Estimates, from a fitted model

# ML-estimated room-temperature thermal conductivity [W m⁻¹ K⁻¹]; ML-estimated heat of formation [eV/atom]
Be2ZnAs2 is 7.2 -0.28
BaNaO is 14.1 -1.82
Mg3Ga2Ge3O12 is 4.32 -2.45
Gd2In3K3Te10Zn is 0.64 -0.98
AlAsSe3 is 1.31 -0.56
AgAl5S8 is 2.33 -1.22
Cs2I8Li4Sr is 0.412 -1.61
MgAs is 2.34 -0.59
Ti4AlS4 is 2.77 -1.42
KCoSb is 4.39 -0.24
Nb2Fe3H14O15F3 is 1.94 -1.61
CsMgBi is 1.97 -0.57
Al3Sb4Pd3 is 17.1 -0.52
rhombohedral ferric sulfide (R-3c) is 4.81 -0.54
cubic TlCoSb (F-43m) is 11.9 0.01
cubic SMgSb (F-43m) is 2.68 -0.90
Na3Zr2In3S10 is 1.22 -1.30
orthorhombic Ca3BSb3 (Pnma) is 1.94 -0.73
Y0.04In0.96N is 34.0 -0.14
Cu3NbS3.29Se0.71 is 2.88 -0.69
SbCS is 3.82 0.34
La3Pt3Si7 is 19.5 -0.97
La6ScTi3FeO18 is 2.31 -3.53
CrAs2 is 6.4 -0.22
SrSiAs2 is 3.55 -0.73
Sr3.92Tl0.08GdB3O10 is 1.38 -3.21
NaMgPt is 35.1 -0.49
Li3NaS2O8 is 1.84 -2.11
BeSb2Si is 37.7 -0.01
BaNiSb is 11.7 -0.73
SbFeSe4 is 2.03 -0.29
Pr3Ga5O12 is 6.4 -2.86